Values estimated by a neural network for materials that may not exist (not first-principles results):

We ran ML-DFT-r2SCAN on Li3CuS2 (space group Ibam) and found that its electron polaron binding is 59 meV.

We ran ML-r²SCAN+rVV10 and r²SCAN on monoclinic Ba2PbSe4 (space group P21/m, no. 11) and found that its electron polaron binding is 31 meV.

When triclinic Li2BeSiB2S6 (space group P-1, no. 2) is calculated with ML-DFT-r2SCAN, the electron polaron binding is 70 meV.

When orthorhombic CsFeZnSe3 (space group Cmcm, no. 63) is calculated with ML-r²SCAN+rVV10 and r²SCAN, the electron polaron binding is 52 meV.

When triclinic Zn2Si5Se6O6 (space group P-1, no. 2) is calculated with ML-DFT-r2SCAN, the electron polaron binding is 61 meV.

We ran ML-r²SCAN+rVV10 and r²SCAN on rhombohedral GeTiO3 (space group R-3, no. 148) and found that its electron polaron binding is 186 meV.

We ran ML-DFT-r2SCAN on Mg7Ti2Nb4O21 (space group R-3m) and found that its electron polaron binding is 324 meV.

We ran ML-r²SCAN+rVV10 and r²SCAN on orthorhombic Ca(H2PO2)2 (calcium hypophosphite) (space group Ccce, no. 68) and found that its electron polaron binding is 179 meV.